Within ML-r2SCAN meta-GGA, the monoclinic BaO10Sc10W2(100) surface [P21/c, No. 14] (from the bulk band edges) is found to have an ionization energy of 2.55 eV.
The (001) surface of LaBi3O6 [Cmcm] was studied in ML-r²SCAN+rVV10, where its ionization energy equals 5.00 eV.
Within ML-r2SCAN meta-GGA, Li and O on each other's sites in Li6O2(O2) [P21/c] (charge: 0) is found to have an energy to exchange two nearby atoms of 3.34 eV.
Within ML-r2SCAN meta-GGA, the neutral point defect v_Pd in tetragonal Pd5Sc4Zn [P4/mmm, No. 123] (in the palladium-rich limit) is found to have a defect formation energy of 1.77 eV.
a Nb5Si3/SiGe (110) Schottky contact was studied in ML-r²SCAN with HSE06 band edges (remark: this method failed a lab check), where its electron barrier equals 0.58 eV.
Within ML-r2SCAN meta-GGA, RhBi on AlGaAs2(001) is found to have an interface energy of 0.65 J/m².
Fe50Co43Hf7 glass was studied in ML-r2SCAN meta-GGA (remark: a learned potential made the glass; the modulus is about 15% above a fully relaxed glass's), where its Young's modulus equals 153 GPa.
Within ML-r²SCAN+rVV10, the orthorhombic K2PZn(100) surface [Cmcm, No. 63] is found to have an ionization energy of 1.69 eV.